Predictions of a model fitted to DFT for possibly hypothetical materials

## 23.8Ta2O5·46.2SiO2·17.7Al2O3·12.3Y2O3 glass
ML-r2SCAN results
remark: a learned potential made the glass
form. energy: -3.1 eV per atom

## 32.5Al2O3·62.3SiO2·5.3TiO2 glass
ML-r2SCAN results
remark: a learned potential made the glass
form. energy: -3.0 eV per atom